ML estimates for possibly hypothetical materials.

Li2Mg8Zn4P12N24O7 (space group P2) by ML-r2SCAN+U and HSE06 -> total IR intensity 30948 km/mol
orthorhombic Mo3Lu2O12 by ML-r²SCAN -> total IR intensity 15323 km/mol
VNpCaO6 (space group P21/c) by ML-r2SCAN+U and HSE06 -> total IR intensity 8635 km/mol
ZnFe(CN)4 (space group P42/mcm) by ML-r²SCAN -> total IR intensity 5297 km/mol